Calculated results with some random noise added

{"formula": "monoclinic HfO₂", "case": "W-O pair (W_Hf–Oᵢ)", "xc": "approximate DFT-HSE06", "remark": "the host may rearrange around W_Hf–O_i(-3)", "binding energy of the complex (energy cost of separating the pair) for (W_Hf–Oᵢ)⁻³ formed from W_Hf⁻¹ + Oᵢ⁻² [eV]": -0.18}